| Formula | Symmetry | System | Theory | Remark | Result |
|---|---|---|---|---|---|
| TeSeO6 | P21/c | (001) surface, from the bulk band edges | ML-r²SCAN | - | ionization energy 9.50 eV |
| Sc2MnAl4Zn4Cr | P4mm | (101) surface | ML-r²SCAN | - | surface energy σ 1.44 J m-2 |
| RhPtBeZn | F-43m | - | ML-r²SCAN | - | Drude plasma frequency 6.72 eV |
| LaSbAl$_{12}$ | Fm-3m | - | ML-r²SCAN | - | formation enthalpy -0.06 eV/atom |
| NbSe$_{2}$/1L-h-BN | - | - | ML-r²SCAN+rVV10 | - | unrelaxed separation energy per unit area 0.27 J m-2 |
| ErLiS$_{2}$ | R-3m | - | ML-r²SCAN | - | average lattice thermal conductivity κ$_{L}$ at room temperature without isotope scattering (Boltzmann transport equation, r2SCAN) 3.01 W/m·K |
| Zr4In5 | I4/mmm | - | ML-r²SCAN | - | formation enthalpy -0.35 eV/atom |
| In$_{0.1875}$Al$_{0.75}$Ga$_{0.0625}$Sb/In$_{0.6875}$Al$_{0.25}$Ga$_{0.0625}$As$_{0.9375}$Sb$_{0.0625}$ heterojunction, coherently strained to (001)-oriented InP | - | - | ML-HSE06+SOC | this method failed a lab check | valence band discontinuity ΔE$_{v}$ (positive if higher in In$_{0.1875}$Al$_{0.75}$Ga$_{0.0625}$Sb) 0.62 eV |
| amorphous Ta55Si34Ca11 oxide | - | - | an ML model of a learned potential | - | mass density (ρ) 5.16 g cm⁻³ |
| Rb$_{6}$CaI$_{8}$ | R-3 | (0001) surface | ML-r²SCAN+rVV10 | - | ionization energy 5.67 eV |
| Mg$_{2}$Co$_{2}$Al | Immm | neutral Mg vacancy (V$_\text{Mg}$), magnesium-rich environment | ML-r²SCAN | - | defect formation enthalpy ΔH$_{f}$ 1.72 eV |
| solid solution of arsenic in copper at a temperature of 900 K | - | - | ML-r²SCAN | - | grain-boundary segregation free energy ΔG$_{seg}$ -0.58 eV |
| caesium selenate | Pnma | (100) surface, from the bulk band edges | ML-HSE06 | - | ionization energy 6.90 eV |
| actinium sesquioxide | Cmcm | - | ML-r²SCAN | - | total (electronic + ionic) dielectric constant 32.3 |
| TiSnS$_{3}$ | Pnma | - | ML-HSE06+D3 | - | clamped-ion dielectric permittivity ε(∞) 11.1 |
| Fr$_{2}$VBr$_{6}$ | I4/mmm | - | ML-r²SCAN+U+rVV10 | - | formation enthalpy -1.40 eV/atom |